| compound | space group | functional | electronic dielectric permittivity ε<sub>el</sub> (r2SCAN meta-GGA) |
|---|---|---|---|
| YSc8Bi7Se3S21 | Fddd | ML-r²SCAN | 9 |